ML-r2SCAN+rVV10 with HSE06 band edges predicts that InGaAs2(112) [zincblende (110)] grown on KPrS2(10-14) (remark: 4f levels left out) has a valence band offset (InGaAs2 relative to KPrS2) of 1.63 eV.
ML-HSE06 with spin–orbit coupling gives ZnSe/MgSe on Zn0.4375Cd0.5625S(001) (remark: this method failed a lab check) a valence band offset (ZnSe relative to MgSe) of 0.80 eV.
ML-r2SCAN predicts that the ZnSe(001)/PtGe interface has an interfacial energy of 1.06 J m-2.
ML-r2SCAN with HSE06's shift predicts that amorphous Ta46Pb33Ge21 oxide (remark: a learned potential made the glass; this method failed a lab check) has an estimated E_Tauc of 4.29 eV.